Calculated results with some random noise added

Task: estimate the approximate HSE06 result for a complex of Hf on the Al site and a missing Al atom in theta-Al2O3.
Answer: neutral complex dissociation energy 5.34 eV

Q: What does approximate HSE06 give for a nearest-neighbor pair of an extra, interstitial Cu atom and Mg replacing a Hf atom in monoclinic HfO2?
A: The complex binding energy, Mg_Hf(-2) + Cu_i(-1) → Mg_Hf–Cu_i(-3) is 0.4 eV.